Surrogate-model predictions

We ran surrogate r²SCAN+rVV10 on hexagonal MgB₂(10-11)/hexagonal PtSn(10-11) and found that its work of separation is 2.44 J/m².

We ran surrogate r²SCAN+rVV10 on orthorhombic PtGe(011)/face-centered cubic Ni(100) and found that its work of separation is 3.03 J/m².

We ran surrogate r²SCAN+rVV10 on trigonal Ta₂C(0001)/trigonal CaZn₂P₂(0001) (remark: this method failed a lab check: work of separation) and found that its work of separation is 2.62 J/m².

When Fm-3m HgPo(100) on Fm-3m PbSe(100) is calculated with surrogate r²SCAN+rVV10 (remark: this method failed a lab check: work of separation), the work of separation is 0.77 J/m².

We ran surrogate r²SCAN+rVV10 on rhombohedral PdCoO₂(01-15)/tetragonal BaS₃(001) (remark: this method failed a lab check: work of separation) and found that its work of separation is 1.36 J/m².

When P4/nmm BiOBr(001) on P-3m1 AgScSe2(10-12) is calculated with surrogate r²SCAN+rVV10, the work of separation is 0.35 J/m².

When tetragonal ZnF₂(110)/trigonal GeO₂(10-10) is calculated with surrogate r²SCAN+rVV10, the work of separation is 1.59 J/m².

When fcc Rh(110)/β-WP₂(010) is calculated with surrogate r²SCAN+rVV10, the work of separation is 3.68 J/m².